Machine-learning estimates, not calculations

{"compound": "ZrNi3(10-10) on AlGaN2(010) [wurtzite (10-10)]", "method": "ML-estimated r²SCAN+rVV10", "remark": "this method failed a lab check: work of separation", "work of separation [J/m²]": 3.2}